Estimated by a model fitted to DFT

According to surrogate HSE06, a Cu interstitial beside an O vacancy in α-Al2O3 has a fixed-charge binding energy (q = +1) of 1.93 eV. At the ML-HSE06 level, K on Ga's site next to interstitial Ni in β-Ga2O3 shows a complex binding energy, K_Ga(0) + Ni_i(+2) → K_Ga–Ni_i(+2) of 0.77 eV. At the ML-predicted HSE06 level, Na on Zr's site next to Sr on Zr's site in Hf0.5Zr0.5O2 in hafnia's polar orthorhombic form, with Hf and Zr in alternate (001) planes shows a neutral complex dissociation energy of 1.11 eV. At the ML-estimated HSE06 level, Y at a Zr site next to a Cr_i interstitial in monoclinic ZrO2 (P21/c) shows a stabilization energy of the pair in Y_Zr(-1) + Cr_i(+3) → Y_Zr–Cr_i(+2) of 0.84 eV. According to ML-predicted HSE06, interstitial H with the Cl_As substitutional defect as its nearest neighbour in zinc-blende GaAs has a charge-conserving binding energy for Cl_As(+2) + H_i(-1) → Cl_As–H_i(+1) of 1.6 eV. At the ML-HSE06 level, the nearest-neighbour configuration of Al substituting for Ga and an extra C atom between lattice sites in wurtzite GaN shows a binding energy (attraction positive) for Al_Ga(0) + C_i(+2) → Al_Ga–C_i(+2) of 0.16 eV. According to surrogate HSE06, a F atom at an interstitial site next to interstitial Si in 4H-SiC (P63mc) has a complex binding energy, F_i(+1) + Si_i(+2) → F_i–Si_i(+3) of 0.91 eV. At the ML-predicted HSE06 level, Si on Ga's site next to interstitial F in zinc-blende GaSb shows a binding energy (positive if they attract) (between neutral defects) of 1.16 eV. According to ML-estimated HSE06, As at a Hf site paired with substitutional Mg on the Hf sublattice in monoclinic HfO2 has an energy gain upon As_Hf(-3) + Mg_Hf(-2) → As_Hf–Mg_Hf(-5) of -0.9 eV. At the ML-estimated HSE06 level, Ti substituting for W adjacent to Mg at a site normally held by W in 2H-WS2 (P63/mmc) shows a fixed-charge binding energy (q = -2) of 0.21 eV. At the ML-HSE06 level, the Te_Ge-O_i complex in diamond-cubic Ge (Fd-3m) shows a reaction energy gain for Te_Ge(+2) + O_i(0) → Te_Ge–O_i(+2) of 0.11 eV. At the surrogate HSE06 level, Se on O's site next to Ta on Ge's site in α-quartz GeO2 shows a binding energy for all-neutral constituents of 0.34 eV. According to ML-HSE06, a vacant Ga site with the Ti_In substitutional defect as its nearest neighbour in InGaZnO4 (P2/m) (an ordered alloy) has an equilibrium binding energy at the valence band's top of 0.27 eV. According to surrogate HSE06, Al on Hf's site next to In on Si's site in hafnon, HfSiO4 has a binding energy (positive if they attract) (Al_Hf(-1) + In_Si(-1) → Al_Hf–In_Si(-2)) of 0.08 eV. At the ML-estimated HSE06 level, Se on S's site next to Si on Mo's site in molybdenite (MoS2) (P63/mmc) shows a binding energy associated with Se_S(0) + Si_Mo(-2) → Se_S–Si_Mo(-2) of -0.02 eV. At the ML-HSE06 level, a complex of phosphorus substituting for aluminum and a Se_N substitution in 2H-AlN shows a binding energy of the pair in charge state +3 of -1.03 eV. According to estimated HSE06, lutetium substituting for indium next to a Ni_i interstitial in bixbyite In2O3 (Ia-3) has a Fermi-level-dependent binding energy at the conduction band's bottom of 0.09 eV. According to ML-predicted HSE06, the Ni interstitial immediately neighbouring B occupying one C site in C (Fd-3m) has a pair binding energy for a Fermi level at the valence band's top of 1.82 eV. At the ML-HSE06 level, the Zr_Ga substitutional defect and the H_i defect on neighbouring sites in zinc-blende GaP (F-43m) shows a pair binding energy for a Fermi level at mid-gap of 0.82 eV. According to ML-predicted HSE06, Sn on Si's site next to interstitial Mn in zinc-blende SiGe (an ordered alloy) has a E_B (neutral) of 0.09 eV. According to ML-estimated HSE06, I on the O sublattice with one Na atom in place of a host Zn atom as its nearest neighbour in wurtzite ZnO has a binding energy of the +3 complex of 2.37 eV. According to surrogate HSE06, a single F atom replacing O in the first coordination shell of an extra Li atom between lattice sites in rhombohedral LaAlO3 has a binding energy in the neutral charge state of -0.07 eV. According to ML-estimated HSE06, Hf on Si's site next to S on O's site in α-quartz SiO2 has a binding energy of the pair in charge state -2 of 1.11 eV. According to ML-HSE06, a carbon atom occupying a zirconium site paired with copper at a silicon site in zircon-type ZrSiO4 has a stabilization energy of the pair in C_Zr(+1) + Cu_Si(0) → C_Zr–Cu_Si(+1) of 1.58 eV.